Formula	Functional	Remark	Electron barrier height [eV]
hexagonal Ti₂AlN (0001) on top of orthorhombic strontium indate (101), lattice match 4	ML-r2SCAN+rVV10 with HSE06 band edges	this method failed a lab check	-0.13
cubic tantalum carbide (100) on top of rhombohedral KErS₂ (0001)	ML-r2SCAN+rVV10 with HSE06 band edges	this method failed a lab check; 4f levels left out	2.95